formula & space group & theory & DOS at the Fermi level [per eV per atom] \\
\hline
hexagonal Mg-Mn compound Mg3Mn & P63/mmc, No. 194 & ML-r2SCAN & 0.457 \\